Rough figures, taken from calculations and perturbed at random

With approximate DFT-HSE06, we obtain for the complex formed by substitutional Si on the As site and a H interstitial (Si(As)–Hᵢ) in GaAs a binding energy (positive if they attract) (Si_As(-1) + H_i(+1) → Si_As–H_i(0)) of 0.91 eV.

With approximate DFT-r2SCAN, we obtain for Taᵢ migration in α-quartz GeO₂ (q = +2, unpaired electrons: 1) (remark: In r2SCAN a form with the displaced host atom further from the guest, or the host further rearranged, lies up to 0.3 eV below the lowest compact form) a migration barrier (along [0 0 1]) of 1.13 eV.

With approximate DFT-HSE06, we obtain for the complex formed by substitutional N on the O site and substitutional Na on the Mg site (N(O)–Na(Mg)) in MgO a transition level above valence band (-1/-2) of 3.37 eV.

With approximate DFT-HSE06, we obtain for the complex formed by substitutional C on the O site and substitutional Mg on the Zr site (C(O)–Mg(Zr)) in monoclinic ZrO₂ (P2₁/c) a binding energy (positive if they attract) (between neutral defects) of 5.25 eV.

Calculations on the complex formed by substitutional Al on the Zn site and substitutional Al on the Zn site (Al(Zn)–Al(Zn)) in ZnTe with approximate DFT-HSE06 yield a binding energy (positive if they attract) (between neutral defects) of 0.17 eV.

With approximate DFT-HSE06, we obtain for the complex formed by substitutional Li on the Ga site and substitutional Zn on the Ga site (Li(Ga)–Zn(Ga)) in beta-Ga₂O₃ a binding energy (positive if they attract) (Li_Ga(0) + Zn_Ga(-1) → Li_Ga–Zn_Ga(-1)) of 0.62 eV.

With approximate DFT-HSE06, we obtain for the complex formed by substitutional Zn and a Ni interstitial (Zn(Si)–Niᵢ) in Si a binding energy (positive if they attract) (between neutral defects) of 0.86 eV.

With approximate DFT-HSE06, we obtain for the complex formed by substitutional N on the O site and a Cu interstitial (N(O)–Cuᵢ) in monoclinic HfO₂ a transition level below conduction band (+1/0) of 3.37 eV.

With approximate DFT-HSE06, we obtain for a vacancy of Be next to a vacancy of Be in wurtzite BeO (P63mc) (remark: v_Be–v_Be can rearrange into a lower defect) a binding energy (positive if they attract) (v_Be(0) + v_Be(0) → v_Be–v_Be(0)) of 0.75 eV.

With approximate DFT-HSE06, we obtain for Fe on Ga's site next to Sc on Ga's site in wurtzite GaN (P63mc) a binding energy (positive if they attract) (Fermi level at the valence band's top) of -0.37 eV.

With approximate DFT-HSE06, we obtain for the complex formed by substitutional Zr on the Sc site and substitutional Zr on the Sc site (Zr(Sc)–Zr(Sc)) in C-type Sc₂O₃ a binding energy (positive if they attract) (Zr_Sc(-1) + Zr_Sc(-1) → Zr_Sc–Zr_Sc(-2)) of 0.15 eV.

Calculations on the complex formed by substitutional Se on the P site and a P vacancy (Se(P)–V(P)) in InP with approximate DFT-HSE06 (remark: the host may rearrange around Se_P–v_P(0)) yield a binding energy (positive if they attract) (Se_P(+1) + v_P(-1) → Se_P–v_P(0)) of 0.59 eV.

With approximate DFT-HSE06, we obtain for the complex formed by substitutional Be on the Si site and substitutional Be on the Si site (Be(Si)–Be(Si)) in 4H-SiC (remark: Be_Si–Be_Si can rearrange into a lower defect) a binding energy (positive if they attract) (Be_Si(-2) + Be_Si(-1) → Be_Si–Be_Si(-3)) of -0.79 eV.

With approximate DFT-HSE06, we obtain for the complex formed by substitutional C on the N site and a N-on-O antisite (C(N)–N(O)) in orthorhombic Si₂N₂O (Cmc2₁) a binding energy (positive if they attract) (C_N(0) + N_O(-1) → C_N–N_O(-1)) of 0.29 eV.

With approximate DFT-HSE06, we obtain for a vacancy of O next to a vacancy of O in theta-Al2O3 (C2/m) (remark: v_O–v_O(+4) has rearranged away from the named sites; v_O–v_O(+4) may not be converged) a transition level above valence band (+4/+2) of 2.8 eV.

With approximate DFT-HSE06, we obtain for the complex formed by substitutional Al on the Hf site and substitutional C on the O site (Al(Hf)–C(O)) in monoclinic HfZrO₄ (Pc) (alloy with ordered site occupancy) a binding energy (positive if they attract) (Al_Hf(-1) + C_O(+1) → Al_Hf–C_O(0)) of 1.07 eV.